Ga3Co2Fe (P4/mmm); ML-DFT-r2SCAN; ω_p: 3.2 eV
CaZnCu3Ge2 (P-1); ML-DFT-r2SCAN; ω_p: 4.6 eV
AgVTi2 (P4/mmm); ML-DFT-r2SCAN; ω_p: 3.2 eV
Mo2InO4 (P-6m2); ML-DFT-r2SCAN; ω_p: 3.5 eV